1. amorphous Ti57Si43 oxynitride with 26% N: ML-r2SCAN meta-GGA (remark: a learned potential made the glass) predicted E_gap (incl. tail states) 2.01 eV
2. Ge–As–Se–S glass (4 at.% Ge, 6 at.% As, 80 at.% Se and 10 at.% S): ML-r2SCAN+D3 (remark: a learned potential made the glass) predicted E_gap (excl. tail states) 1.69 eV
3. Ge–Sb–Se–S glass (8 at.% Ge, 10 at.% Sb, 49 at.% Se and 33 at.% S): ML-r2SCAN+D3 (remark: a learned potential made the glass) predicted E_gap (excl. tail states) 1.61 eV
4. TeTaOx glass (Te:Ta = 88:12): ML-HSE06 hybrid DFT (remark: a learned potential made the glass) predicted E_gap (incl. tail states) 3.34 eV
5. Ga–Ge–Te–Se glass (25 at.% Ga, 22 at.% Ge, 12 at.% Te and 41 at.% Se): ML-r2SCAN+D3 (remark: a learned potential made the glass) predicted E_gap (excl. tail states) 1.59 eV
6. amorphous As16Ga10Si10Se53Te11: ML-HSE06 hybrid DFT (remark: a learned potential made the glass) predicted E_gap (excl. tail states) 2.09 eV
7. Ge–Sb–Se glass (25 at.% Ge, 13 at.% Sb and 62 at.% Se): ML-r2SCAN+D3 (remark: a learned potential made the glass) predicted E_gap (excl. tail states) 1.64 eV
8. Si0.54Mg0.26Y0.2Ox glass: ML-r2SCAN meta-GGA (remark: a learned potential made the glass) predicted E_gap (incl. tail states) 4.55 eV
9. Ge–Sb–Te–Se glass (25 at.% Ge, 13 at.% Sb, 15 at.% Te and 47 at.% Se): ML-r2SCAN+D3 (remark: a learned potential made the glass) predicted E_gap (excl. tail states) 1.41 eV
10. Ge–As–Se glass (23 at.% Ge, 11 at.% As and 66 at.% Se): ML-HSE06 hybrid DFT (remark: a learned potential made the glass) predicted E_gap (excl. tail states) 2.33 eV
11. amorphous La50Si44Sc6 oxynitride with 15% N: ML-HSE06 hybrid DFT (remark: a learned potential made the glass) predicted E_gap (incl. tail states) 4.60 eV
12. Ga–Ge–Si glass (42 at.% Ga, 31 at.% Ge and 27 at.% Si): ML-HSE06 hybrid DFT (remark: a learned potential made the glass) predicted E_gap (excl. tail states) 1.86 eV
13. Ga–Al–Ge–S glass (22 at.% Ga, 10 at.% Al, 22 at.% Ge and 46 at.% S): ML-r2SCAN+D3 (remark: a learned potential made the glass) predicted E_gap (excl. tail states) 1.93 eV
14. Ga–Si–Se–S glass (23 at.% Ga, 21 at.% Si, 32 at.% Se and 24 at.% S): ML-HSE06 hybrid DFT (remark: a learned potential made the glass) predicted E_gap (excl. tail states) 2.66 eV
15. amorphous Si12Ga15Sb10Se63: ML-HSE06 hybrid DFT (remark: a learned potential made the glass) predicted E_gap (excl. tail states) 2.39 eV
16. Si-Mg-O-N glass (cation ratio Si:Mg = 70:30, N/(N+O) = 0.39): ML-HSE06 hybrid DFT (remark: a learned potential made the glass) predicted E_gap (incl. tail states) 4.27 eV
17. amorphous As47Y41La12 oxide: ML-r2SCAN meta-GGA (remark: a learned potential made the glass) predicted E_gap (incl. tail states) 3.84 eV
18. Si-Ti-Mg-O-N glass (cation ratio Si:Ti:Mg = 88:8:4, N/(N+O) = 0.39): ML-r2SCAN meta-GGA (remark: a learned potential made the glass) predicted E_gap (incl. tail states) 2.04 eV
19. amorphous Si14As12Ga9Te49S16: ML-HSE06 hybrid DFT (remark: a learned potential made the glass) predicted E_gap (excl. tail states) 1.66 eV
20. SiAlOx glass (Si:Al = 84:16): ML-HSE06 hybrid DFT (remark: a learned potential made the glass) predicted E_gap (incl. tail states) 6.16 eV
21. Te-Al-O-N glass (cation ratio Te:Al = 74:26, N/(N+O) = 0.13): ML-r2SCAN meta-GGA (remark: a learned potential made the glass) predicted E_gap (incl. tail states) 2.23 eV
22. Y0.51Si0.39Al0.1Ox glass: ML-HSE06 hybrid DFT (remark: a learned potential made the glass) predicted E_gap (incl. tail states) 5.60 eV
23. amorphous Se26As9S53Au12: ML-HSE06 hybrid DFT (remark: a learned potential made the glass) predicted E_gap (excl. tail states) 2.12 eV
24. Sr0.59Al0.36Si0.05Ox glass: ML-HSE06 hybrid DFT (remark: a learned potential made the glass) predicted E_gap (incl. tail states) 4.52 eV
25. Ga–Ge–Te–Se glass (26 at.% Ga, 16 at.% Ge, 40 at.% Te and 18 at.% Se): ML-r2SCAN+D3 (remark: a learned potential made the glass) predicted E_gap (excl. tail states) 1.34 eV
26. Si-Al-O-N glass (cation ratio Si:Al = 89:11, N/(N+O) = 0.34): ML-HSE06 hybrid DFT (remark: a learned potential made the glass) predicted E_gap (incl. tail states) 4.78 eV
27. amorphous As50Ta36Ti14 oxynitride with 16% N: ML-HSE06 hybrid DFT (remark: a learned potential made the glass) predicted E_gap (incl. tail states) 3.41 eV
28. amorphous Ge27Ta18Te55: ML-r2SCAN+D3 (remark: a learned potential made the glass) predicted E_gap (excl. tail states) 1.23 eV
29. Ge–Sb–Te–S glass (16 at.% Ge, 14 at.% Sb, 26 at.% Te and 44 at.% S): ML-r2SCAN+D3 (remark: a learned potential made the glass) predicted E_gap (excl. tail states) 1.52 eV
30. Sb–S glass (28 at.% Sb and 72 at.% S): ML-r2SCAN+D3 (remark: a learned potential made the glass) predicted E_gap (excl. tail states) 1.41 eV
31. Al–As–S glass (8 at.% Al, 22 at.% As and 70 at.% S): ML-r2SCAN+D3 (remark: a learned potential made the glass) predicted E_gap (excl. tail states) 2.00 eV
32. Si–Sb–Se glass (8 at.% Si, 5 at.% Sb and 87 at.% Se): ML-HSE06 hybrid DFT (remark: a learned potential made the glass) predicted E_gap (excl. tail states) 2.15 eV